# ML estimates for known or invented materials

La4Zn8Ag15Pt2C4 (P-4m2) / ML-r²SCAN / ΔH$_{f}$: -0.2 eV per atom